However they are worded, all statements below give machine-learned estimates of the named method's results, not calculations or measurements. Some random noise has been added.

For Y at the In position adjacent to an As vacancy defect (YIn–VAs) in CuAu-I ordered In<sub>0.5</sub>Ga<sub>0.5</sub>As (atomically ordered alloy), ML-HSE06 gives the binding energy (neutral defects, positive if bound) as 0.6 eV.
ML-HSE06 predicts the binding energy of the complex for neutral pair from neutral constituents (isolated defects minus complex) for Bi on B's site next to interstitial C in h-BN (P63/mmc) to be about 2.6 eV.
Evaluating the binding energy (positive if they attract) (between neutral defects) for the complex formed by a W interstitial defect and Co on the B site in cubic boron monoarsenide with ML-HSE06 gives about 2.0 eV.
The short answer is that the ML-HSE06 E$_{bind}$ (energy released on pairing) for neutral pair from neutral constituents for the (F$_{\mathrm{i}}$–B$_{\mathrm{i}}$) defect complex in 3C-SiC (F-43m) is 1.8 eV.
For the complex formed by substitutional bismuth on the indium site and a hydrogen interstitial defect in CuAu-I ordered GaInAs2 (P-4m2, chemically ordered alloy), ML-HSE06 gives the binding energy Eb for neutral pair from neutral constituents (isolated defects minus complex) as 0.7 eV.
